Estimates for ideal, clean interfaces

| Compound | Theory | Remark | Work of separation [J m⁻²] |
|---|---|---|---|
| cubic HfB$_{12}$(100) on top of hexagonal CdSe(11-20) | ML-estimated r²SCAN+rVV10 | this method failed a lab check: work of separation | 1.15 |
| cubic GaAs(111)B on top of trigonal La$_2$O$_3$(01-11) | ML-estimated r²SCAN+rVV10 | - | 0.98 |
| tetragonal SnO(001) on top of perovskite GdScO$_3$(100) | ML-estimated r²SCAN+rVV10 | - | 0.45 |
| monoclinic ZrSe$_3$(001) on top of monoclinic PbTi$_3$O$_7$(100) | ML-estimated r²SCAN+rVV10 | - | 0.29 |
| cubic La(100) on top of trigonal HfS$_2$(0001) | ML-estimated r²SCAN+rVV10 | this method failed a lab check: work of separation | 2.01 |
| fcc Au(111) on top of orthorhombic Cu$_2$GeTe$_3$(101) | ML-estimated r²SCAN+rVV10 | - | 1.32 |
| hexagonal CuScO$_2$(10-10) on top of trigonal Tm$_2$O$_2$S(0001) | ML-estimated r²SCAN+rVV10 | - | 1.2 |
| trigonal Co$_2$AlSi$_2$(01-11) on top of cubic NbC(100) | ML-estimated r²SCAN+rVV10 | - | 2.01 |
| Pmmn Cu3Sn(001) on Im-3m Na(100) | ML-estimated r²SCAN+rVV10 | - | 1.31 |
| fcc Pt(111) on top of rhombohedral SbI$_3$(0001) | ML-estimated r²SCAN+rVV10 | this method failed a lab check: work of separation | 0.83 |
| cubic LaRh$_2$(110) on top of cubic SrO(100) | ML-estimated r²SCAN+rVV10 | this method failed a lab check: work of separation | 1.47 |
| hexagonal Zr$_3$Al$_3$C$_5$(0001) on top of hexagonal AlB$_2$(0001) | ML-estimated r²SCAN+rVV10 | - | 2.75 |
| D022 NbGa$_3$(001) on top of cubic Fe(100) | ML-estimated r²SCAN+rVV10 | - | 3.92 |
| cubic CsF(100) on top of orthorhombic Sr$_3$Sn$_2$O$_7$(100) | ML-estimated r²SCAN+rVV10 | - | 0.88 |
| Pnma Ru4Si3(001) on R-3c PrAlO3(01-12) | ML-estimated r²SCAN+rVV10 | this method failed a lab check: work of separation | 1.68 |
| tetragonal CuInS$_2$(101) on top of tetragonal MgSiAs$_2$(110) | ML-estimated r²SCAN+rVV10 | - | 0.82 |